{"compound": "KCdGeP2", "space_group": "P-1", "system": "(012) surface", "method": "ML-r2SCAN meta-GGA", "adsorption energy of OH by r2SCAN [eV]": -0.39}
{"compound": "film of cubic Al(110) on cubic BaO(100)", "method": "ML-r2SCAN+rVV10 with HSE06 band edges", "remark": "this method failed a lab check", "electron barrier [eV]": 0.08}
{"compound": "amorphous Hf77Ti16Nb7 oxide", "method": "ML-r2SCAN+rVV10", "remark": "a learned potential made the glass", "formation energy [eV/atom]": -3.61}
{"compound": "two-layer ScGeSe3 slab", "method": "ML-r2SCAN+rVV10", "remark": "this method failed a lab check", "work of separation [J/m²]": 0.271}
{"compound": "Gd12Ga4O23", "space_group": "Pm", "method": "ML-r2SCAN+rVV10", "predicted band gap [eV]": 2.67}
{"compound": "Sb(0001)/Bi2Se3 monolayer junction", "method": "ML-r2SCAN+rVV10", "unrelaxed work of separation [J/m²]": 0.29}
{"compound": "Ni in Rh at 600 K", "method": "ML-r2SCAN meta-GGA", "free energy of segregation to grain boundaries [eV]": -0.20}
{"compound": "Pa-3 PtAs2(100) on Fm-3m AgBr(100)", "method": "ML-r2SCAN+rVV10 with HSE06 band edges", "valence offset (film less substrate) [eV]": 0.55}
{"compound": "SrAs", "space_group": "P-62m", "system": "S on As's site", "method": "ML-r2SCAN+rVV10 with HSE06 band edges", "remark": "further charges may be stable", "transition level above valence band (0/-1) [eV]": 0.16}
{"compound": "Ca2LaGa2Sn2W7", "space_group": "Cm", "method": "ML-r2SCAN meta-GGA", "predicted band gap [eV]": 0.00}
{"compound": "CuZn2HfTe4", "space_group": "P-42m", "system": "(110) surface", "method": "ML-r2SCAN+rVV10", "surface energy [J/m²]": 0.38}
{"compound": "amorphous Ge17S71Te12", "method": "an ML model of a learned potential", "density [g/cm³]": 2.81}
{"compound": "thorium diphosphate", "space_group": "P-1", "system": "(1-20) surface", "method": "an ML model of the study of adsorption in HSE06+D4 (starting from r2SCAN's structures)", "adsorption energy of H2O by HSE06+D4 [eV]": -1.13}
{"compound": "Bi", "space_group": "R-3m", "system": "dilute Ru solute", "method": "ML-r2SCAN+rVV10", "heat of solution from its element [eV]": 2.42}
{"compound": "MgNb2Tc2Ni3C8", "space_group": "Pnma", "method": "ML-r2SCAN meta-GGA", "predicted band gap [eV]": 0.00}
{"compound": "Mg3Mn9Al3CuO4", "space_group": "Pm", "method": "ML-r2SCAN meta-GGA", "bulk modulus [GPa]": 91}
{"compound": "Ga3Pt on amorphous Al2O3 with 4.5 O/nm² between them", "method": "ML-r2SCAN meta-GGA", "remark": "a learned potential made the glass", "unrelaxed work of separation [J/m²]": 2.44}
{"compound": "amorphous Y0.5Si0.5O1.07N0.46/InAs", "method": "ML-r2SCAN with hybrid band edges", "remark": "a learned potential made the glass; this method failed a lab check", "electron barrier [eV]": 3.49}
{"compound": "Cu6SnO8", "space_group": "Fm-3m", "system": "neutral O vacancy, O-rich", "method": "ML-r2SCAN meta-GGA", "formation energy [eV]": 2.65}
{"compound": "Al2HfSe5", "space_group": "P2_1/m", "method": "ML-r2SCAN+rVV10", "formation energy [eV per atom]": -1.15}
{"compound": "Ag(001)/ζ-Fe2N-structured V2C(111) stack", "method": "ML-r2SCAN+rVV10", "remark": "this method failed a lab check", "work of separation [J/m²]": 2.39}
{"compound": "Ge2TeS3", "space_group": "P2/c", "method": "ML-r2SCAN+rVV10", "formation energy [eV per atom]": -0.24}
{"compound": "TbPdGa2", "space_group": "Cmcm", "method": "ML-r2SCAN meta-GGA", "plasma frequency [eV]": 4.32}
{"compound": "Be3Al4O9", "space_group": "P-1", "system": "at 300 K", "method": "ML-r2SCAN meta-GGA", "isotopically pure lattice thermal conductivity [W/(m K)]": 27.5}
{"compound": "amorphous 83SiO2–17SrO (mol%)", "method": "ML-r2SCAN meta-GGA", "remark": "a learned potential made the glass", "formation energy [eV/atom]": -2.99}
{"compound": "ThV2Tc2O8", "space_group": "R32", "method": "ML-r2SCAN+U", "predicted band gap [eV]": 0.96}
{"compound": "hexagonal Ru(0001) on a cubic Pd(111) substrate", "method": "ML-r2SCAN+rVV10", "remark": "this method failed a lab check", "work of separation [J/m²]": 4.84}
{"compound": "amorphous Co74B19Ga7", "method": "ML-r2SCAN meta-GGA", "remark": "a learned potential made the glass", "formation energy [eV/atom]": 0.02}
{"compound": "Sr5Cu9AsPt8", "space_group": "Amm2", "method": "ML-DFT (PBEsol)", "bulk modulus [GPa]": 115}
{"compound": "RbHg2Se18Br4Cl2", "space_group": "Pmn2_1", "method": "ML-r2SCAN meta-GGA", "remark": "without LO-TO splitting", "highest zone-center phonon [cm⁻¹]": 291}
{"compound": "Nb3Pt contact to Si(110), with Ca segregated at the interface", "method": "ML-r2SCAN with HSE06 band edges", "remark": "this method failed a lab check", "electron barrier [eV]": 0.36}
{"compound": "In2PoTeH2", "space_group": "Pccm", "method": "ML-r2SCAN+rVV10", "hole mass [m_e]": 0.52}